Crystal	Symmetry	System	Theory	Remark	Result
CaAsBa	C2	at 300 K	ML-r2SCAN	-	isotopically pure lattice thermal conductivity 1.52 W/mK
FeCo2Be	R3m	-	ML-r2SCAN	-	shear modulus 104 GPa
β-Al0.75In0.5Ga0.75O3/β-Al0.25In0.25Ga1.5O3, (−201) orientation, at the in-plane lattice constant of β-Ga2O3	-	-	an ML model of a dielectric-dependent hybrid + SOC	this method failed a lab check	VBO (β-Al0.75In0.5Ga0.75O3 relative to β-Al0.25In0.25Ga1.5O3) 0.17 eV
Ta6RhTe	Cmcm	-	ML-r2SCAN	-	bulk modulus B 133 GPa
Cs6Zn6Hg3Te4Se8	R-3	-	ML-r²SCAN and r²SCAN+rVV10	-	static dielectric constant κ 10.8
P63/mmc Ti2AlC(0001) on P63mc ZnO(11-20)	-	-	ML-r²SCAN+rVV10 with HSE06 band edges	this method failed a lab check	n-SBH -0.12 eV
hexagonal TaSi2(0001)/orthorhombic BaBr2(100), fit 2	-	-	ML-r²SCAN+rVV10	this method failed a lab check	W_sep 0.57 J/m²
YAlO3	Cmcm	N on O's site, in the growth that favours it most	ML-r²SCAN with HSE06 band edges	further charges may be stable	formation energy with the Fermi level at midgap 1.86 eV
InP/CdS0.6875Te0.3125 on GaAs(001)	-	-	ML-HSE06 + SOC	this method failed a lab check	CBO (CdS0.6875Te0.3125 relative to InP) -0.23 eV
TiS2 (titanium disulfide)	R-3m	nitrogen substitutional on sulfur (N_S)	ML-r²SCAN+rVV10 with HSE06 band edges	further charges may be stable	charge-state transition level (0/-) referenced to the VBM 0.00 eV
bilayer of PtI2	-	-	ML-r²SCAN+rVV10	this method failed a lab check	work of separation W_sep 0.313 J/m²
K4HfSe4	P42/nmc	-	ML-r²SCAN+rVV10	-	electron effective mass 0.68 mₑ
In(101)/MgF2(101) interface	-	-	ML-r²SCAN+rVV10	this method failed a lab check	W_sep 0.32 J/m²
fcc Ag(100)/hexagonal CaIn2P2(10-10)	-	-	ML-r²SCAN+rVV10	this method failed a lab check	W_sep 0.99 J/m²
YSbCu2O2S2	P4mm	-	ML-r2SCAN	without LO-TO splitting	maximum zone-center phonon frequency (no LO-TO splitting) 522 cm^-1
amorphous Sn0.57Zr0.39La0.04O1.98	-	-	ML-r2SCAN	a learned potential made the glass	DC dielectric constant 17.5